Estimates for ideal, clean interfaces

Task: estimate the surrogate r²SCAN+rVV10 result for triclinic HfZrO4(001) [baddeleyite (001)] with a rhombohedral BaSnF6(10-10) overlayer.
Answer: work of separation 1.41 J/m²

Task: estimate the surrogate r²SCAN+rVV10 result for Nb(110) on TiSi2(111) (C49 structure) (remark: this method has passed no lab check, and failed one on pairs that react).
Answer: work of separation 3.67 J/m²

Task: estimate the surrogate r²SCAN+rVV10 result for orthorhombic BaZnOS(010) with a cubic Pt(111) overlayer (remark: this method failed a lab check: work of separation).
Answer: work of separation 1.38 J/m²

Q: What does surrogate r²SCAN+rVV10 give for cubic VIr3(100) with a hexagonal La(0001) overlayer?
A: The work of separation is 4.12 J/m².

Q: What does surrogate r²SCAN+rVV10 give for tetragonal Ta2B(001) with a cubic Cu3Au(100) overlayer?
A: The work of separation is 4.45 J/m².

Q: What does surrogate r²SCAN+rVV10 give for rhombohedral Sr2NBr(10-14) with a hexagonal NbGe2(10-10) overlayer (remark: this method failed a lab check: work of separation)?
A: The work of separation is 1.52 J/m².

Task: estimate the surrogate r²SCAN+rVV10 result for orthorhombic Sr3SiO(100) with a cubic CsAu(110) overlayer.
Answer: work of separation 0.67 J/m²

Task: estimate the surrogate r²SCAN+rVV10 result for trigonal Ag2BaS2(0001) with a hexagonal ScB2(0001) overlayer (remark: this method failed a lab check: work of separation).
Answer: work of separation 1.93 J/m²